formula & theory & remark & result \\
\hline
junction between In$_{0.125}$Ga$_{0.875}$As$_{0.25}$P$_{0.75}$ and gallium arsenide, strained to GaAs (001) & ML-HSE06 with spin–orbit coupling & this method failed a lab check & conduction band offset (GaAs relative to In$_{0.125}$Ga$_{0.875}$As$_{0.25}$P$_{0.75}$) -0.23 eV \\
junction between Si$_{0.0625}$Ge$_{0.875}$Sn$_{0.0625}$ and In$_{0.25}$Al$_{0.75}$As$_{0.25}$P$_{0.75}$, strained to GaAs (001) & ML-HSE06 with spin–orbit coupling & this method failed a lab check & conduction band offset (In$_{0.25}$Al$_{0.75}$As$_{0.25}$P$_{0.75}$ relative to Si$_{0.0625}$Ge$_{0.875}$Sn$_{0.0625}$) -0.05 eV \\
junction between Al$_{0.625}$Ga$_{0.375}$As$_{0.1875}$Sb$_{0.8125}$ and In$_{0.875}$Al$_{0.125}$As, strained to GaSb (001) & ML-HSE06 with spin–orbit coupling & this method failed a lab check & conduction band offset (In$_{0.875}$Al$_{0.125}$As relative to Al$_{0.625}$Ga$_{0.375}$As$_{0.1875}$Sb$_{0.8125}$) -1.13 eV \\
junction between Zn$_{0.5625}$Cd$_{0.4375}$Se and mercury telluride, strained to InP (001) & ML-HSE06 with spin–orbit coupling & this method failed a lab check & conduction band offset (HgTe relative to Zn$_{0.5625}$Cd$_{0.4375}$Se) -0.47 eV \\
junction between Al$_{0.75}$Ga$_{0.25}$As$_{0.75}$Sb$_{0.25}$ and In$_{0.1875}$Al$_{0.25}$Ga$_{0.5625}$As, strained to InP (001) & ML-HSE06 with spin–orbit coupling & this method failed a lab check & conduction band offset (In$_{0.1875}$Al$_{0.25}$Ga$_{0.5625}$As relative to Al$_{0.75}$Ga$_{0.25}$As$_{0.75}$Sb$_{0.25}$) -0.45 eV \\
junction between Zn$_{0.6875}$Cd$_{0.3125}$Se and Si$_{0.0625}$Ge$_{0.9375}$, strained to Ge (110) & ML-HSE06 with spin–orbit coupling & this method failed a lab check & conduction band offset (Si$_{0.0625}$Ge$_{0.9375}$ relative to Zn$_{0.6875}$Cd$_{0.3125}$Se) 0.14 eV \\
In0.4375Al0.5625As/In0.25Ga0.75As on GaAs(110) & ML-HSE06 with spin–orbit coupling & this method failed a lab check & conduction band offset (In$_{0.25}$Ga$_{0.75}$As relative to In$_{0.4375}$Al$_{0.5625}$As) -0.26 eV \\
junction between AlAs$_{0.0625}$Sb$_{0.9375}$ and AlAs$_{0.375}$Sb$_{0.625}$, strained to InAs (001) & ML-HSE06 with spin–orbit coupling & this method failed a lab check & conduction band offset (AlAs$_{0.375}$Sb$_{0.625}$ relative to AlAs$_{0.0625}$Sb$_{0.9375}$) -0.22 eV \\
GaAs0.9375Sb0.0625/In0.5Ga0.5As on In0.625Al0.375As(110) & ML-HSE06 with spin–orbit coupling & this method failed a lab check & conduction band offset (In$_{0.5}$Ga$_{0.5}$As relative to GaAs$_{0.9375}$Sb$_{0.0625}$) 0.01 eV \\
junction between Al$_{0.625}$Ga$_{0.375}$As$_{0.8125}$Sb$_{0.1875}$ and GaAs$_{0.0625}$Sb$_{0.9375}$, strained to GaSb (001) & ML-HSE06 with spin–orbit coupling & this method failed a lab check & conduction band offset (GaAs$_{0.0625}$Sb$_{0.9375}$ relative to Al$_{0.625}$Ga$_{0.375}$As$_{0.8125}$Sb$_{0.1875}$) 0.03 eV \\
junction between Ge$_{0.96875}$Sn$_{0.03125}$ and In$_{0.9375}$Al$_{0.0625}$P, strained to GaAs (001) & ML-HSE06 with spin–orbit coupling & this method failed a lab check & conduction band offset (In$_{0.9375}$Al$_{0.0625}$P relative to Ge$_{0.96875}$Sn$_{0.03125}$) 0.04 eV \\
junction between In$_{0.375}$Ga$_{0.625}$As and In$_{0.8125}$Al$_{0.1875}$As$_{0.625}$P$_{0.375}$, strained to InP (110) & ML-HSE06 with spin–orbit coupling & this method failed a lab check & conduction band offset (In$_{0.8125}$Al$_{0.1875}$As$_{0.625}$P$_{0.375}$ relative to In$_{0.375}$Ga$_{0.625}$As) 0.33 eV \\
junction between In$_{0.5}$Al$_{0.125}$Ga$_{0.375}$As and gallium antimonide, strained to GaSb (001) & ML-HSE06 with spin–orbit coupling & this method failed a lab check & conduction band offset (GaSb relative to In$_{0.5}$Al$_{0.125}$Ga$_{0.375}$As) 0.70 eV \\
junction between MgS$_{0.4375}$Se$_{0.5625}$ and Al$_{0.5}$Ga$_{0.5}$As$_{0.375}$Sb$_{0.625}$, strained to GaP (001) & ML-HSE06 with spin–orbit coupling & this method failed a lab check & conduction band offset (Al$_{0.5}$Ga$_{0.5}$As$_{0.375}$Sb$_{0.625}$ relative to MgS$_{0.4375}$Se$_{0.5625}$) -0.13 eV \\
junction between Al$_{0.5625}$Ga$_{0.4375}$As and In$_{0.6875}$Ga$_{0.3125}$P, strained to GaAs$_{0.875}$P$_{0.125}$ (110) & ML-HSE06 with spin–orbit coupling & this method failed a lab check & conduction band offset (In$_{0.6875}$Ga$_{0.3125}$P relative to Al$_{0.5625}$Ga$_{0.4375}$As) -0.26 eV \\
junction between Al$_{0.3125}$Ga$_{0.6875}$As$_{0.5625}$P$_{0.4375}$ and InAs$_{0.6875}$P$_{0.3125}$, strained to In$_{0.75}$Al$_{0.25}$As (110) & ML-HSE06 with spin–orbit coupling & this method failed a lab check & conduction band offset (InAs$_{0.6875}$P$_{0.3125}$ relative to Al$_{0.3125}$Ga$_{0.6875}$As$_{0.5625}$P$_{0.4375}$) -0.29 eV \\